As11K5Na6O22 (C2) / ML-r²SCAN / hole effective mass 6.4 mₑ